# Machine-learning estimates for real and hypothetical materials

Within ML-r2SCAN meta-GGA, a (11-20)-oriented surface of Mg3N (magnesium nitride) (space group #167) is found to have a work function of 3.36 eV.

Y5Si3 on a N-terminated diamond(001) substrate was studied in ML-r2SCAN meta-GGA, where its interface energy equals 1.47 J/m².